Approximate values from a learned model for known or invented materials (not calculations):

an ML model of a learned potential predicts that a-Ga29.5La13.9O39.6N17 has a ρ_mass of 5.13 g/cc. an ML model of a learned potential gives amorphous antimony-tellurium (28 at.% Sb and 72 at.% Te) a ρ_mass of 6.09 g/cc. an ML model of a learned potential predicts that amorphous germanium-arsenic-sulfur (68 at.% Ge, 21 at.% As and 11 at.% S) has a ρ_mass of 4.67 g/cc. an ML model of a learned potential predicts that a-Si18.7La13.4Mg5.2O62.7 has a ρ_mass of 4.11 g/cc. an ML model of a learned potential predicts that a-Si31.7Al3.4Sc3.1O38.9N22.9 has a ρ_mass of 2.72 g/cc. an ML model of a learned potential gives a-Al28Mg9.2Y8.7O34.1N20 a ρ_mass of 3.50 g/cc. an ML model of a learned potential gives a-Si19.5Al13.4Sc3.2O63.9 a ρ_mass of 2.50 g/cc. an ML model of a learned potential gives a-Al15.9Y11.4Si10.6O62.1 a ρ_mass of 3.49 g/cc. an ML model of a learned potential predicts that amorphous As oxynitride with 36% N has a ρ_mass of 3.96 g/cc. an ML model of a learned potential gives amorphous gallium-germanium-silicon-sulfur (33 at.% Ga, 28 at.% Ge, 10 at.% Si and 29 at.% S) a ρ_mass of 4.01 g/cc. an ML model of a learned potential gives a-Si27.7Sc4.9Al1.4Ta1.1O59.7N5.2 a ρ_mass of 2.63 g/cc. an ML model of a learned potential predicts that a-Si20.2Y18.7O46.4N14.7 has a ρ_mass of 4.01 g/cc.